Machine-learning estimates, not calculations

Calculations on the Nb3Au(110)/Cu3NbS4(100) interface with ML-estimated r2SCAN+rVV10 (remark: this method failed a lab check: work of separation) yield a work of interfacial separation of 2.65 J m⁻². With ML-estimated r2SCAN+rVV10, we obtain for the Mo2C(010)/TbVO4(110) interface (remark: this method failed a lab check: work of separation) a work of interfacial separation of 1.91 J m⁻².